Rough figures, taken from calculations and perturbed at random.

Turning to substitutional Cd on the Al or Ga site at the Al₀.₂₅Ga₀.₇₅N/GaN(0001) heterointerface (areal density 2.85 × 10¹⁴ cm⁻²), the approximate HSE06 interfacial segregation energy relative to bulk GaN amounts to 0.05 eV.
The approximate r2SCAN formation energy of a vacancy for vacancy-assisted diffusion of substitutional Ge on Ru sites in Ru (ruthenium) is 3.05 eV.
The approximate HSE06 data give the trap depth Ec − Et (2+/+) for a pair made of Al incorporated on the Y sublattice and Zr incorporated on the Y sublattice in cubic yttria as about 5.3 eV.
The entry for a pair made of N incorporated on the O sublattice and Si incorporated on the Y sublattice in cubic yttria (Ia-3) records the approximate HSE06 trap level Et − Ev (0/2-) as 5.0 eV.
[approximate r2SCAN] The Qd for vacancy-assisted diffusion of substitutional Cu on Co sites in hcp cobalt (P6₃/mmc) is about 2.81 eV.
Approximate r2SCAN predicts the interfacial segregation energy relative to bulk InP for Mg in place of Al or In at the interface of In0.5Al0.5As on InP(001) (1.43×10¹⁴ per cm²) to be about -0.06 eV.
For reference, the approximate r2SCAN grain boundary segregation free energy for P-doped hcp-Co at 800 K is about -0.4 eV.
In the approximate r2SCAN+rVV10 description of Ti₃AlC(110) deposited on MgTe₂O₅(001) (remark: this method failed a lab check: work of separation), the W_sep is 5.01 J/m².
Within the approximate HSE06 approximation, the trap level Et − Ev (5+/3+) for a pair made of N incorporated on the O sublattice and P incorporated on the Si sublattice in zircon (ZrSiO₄) (remark: N_O–P_Si(+5) may not be converged; the host may rearrange around N_O–P_Si(+3); the host may rearrange around N_O–P_Si(+5)) takes the value 0.23 eV.
